Compound; Space group; Theory; Atomization energy per atom with SOC [eV/atom]
Nd3Ag2Sb4; C2/m; ML-r²SCAN+rVV10; 4.23
Fr3Ag3As2; R-3m; ML-r²SCAN+rVV10; 2.66
La5Yb3Si2Te6O9; Pnma; ML-r²SCAN; 5.75
PdSbS; Pmn2_1; ML-r²SCAN; 3.58
Cs2Zn2At4BrCl; P-1; ML-r²SCAN+rVV10; 2.23
VAu5BeSb3; Pmma; ML-r²SCAN; 3.47
LaSn3Se6; P2_1/m; ML-r²SCAN+rVV10; 3.81
Sm3PtPd2Mg3; P-62m; ML-r²SCAN; 4.16